Estimates, from a fitted model

# ML-estimated band gap [eV]; ML-estimated melting point [kelvins]
Sr2TbNbO6 3.81, 2600
Sn2Se2.76S0.24 [Pnma] 0.96, 890
LiGa0.6Al0.4Te2 2.20, 990
Sr2HoCu2Se5 (strontium holmium copper selenide) 1.71, 1400
SrMoP4 (strontium molybdenum phosphide) 0.74, 1500
Ba2Sb0.6As1.4S5 1.92, 1100
Li3Yb3Se2S8 1.41, 1100
S2Rh2O7 2.60, 920
K2DyCu3Te4 (potassium dysprosium copper telluride) 1.18, 1300
Rb2Hg3Te4 (rubidium mercury telluride) [C2/c] 1.63, 870
Cd3InSb2Br3 1.88, 790
MnGeS3 2.34, 1100
ZnIn8Se13 (zinc indium selenide) 1.65, 1200
RbHgI3 (rubidium mercury iodide) 2.55, 570
ZnS0.88Se0.12 3.32, 1800
Cs0.15Na1.85PtI6O18 2.41, 710
LiBa0.04Ca0.96N (lithium barium calcium nitride) 2.18, 1300
GaInSe4Zn 2.18, 1300
Cu3As2N9 2.62, 710
Ho2Se3 (holmium selenide) 2.01, 1900
N1.8O1.2BC3 3.99, 650
Ga2SnSi0.1Ge0.9S6 2.21, 1000
Mg0.97Be0.03Se (magnesium beryllium selenide) 4.59, 1700
AgIn0.99Ga0.01Se2 (silver indium gallium selenide) 1.27, 1200
TlSe0.6S0.4 0.89, 800
DyBr0.5Cl0.5O 5.52, 1700
Mg3P1.7As0.3 1.64, 1700
HgF3 (mercury fluoride) [R-3] 2.95, 520
Ga0.98In0.02Se (gallium indium selenide) 2.07, 1200
As0.9Al0.1 1.08, 870
CsBaVAs0.1O3.9 3.25, 1500
Fe3O5 2.10, 1800